crystal; space group; theory; remark; result
P–Ti–O–N glass (23.1 at.% P, 8.5 at.% Ti, 55.4 at.% O and 13 at.% N); -; ML-r2SCAN; a learned potential made the glass; static dielectric constant ε0 8.9
NiGa₂I₈; No. 15; ML-r2SCAN+U+rVV10; -; conduction-band effective mass 9.4 mₑ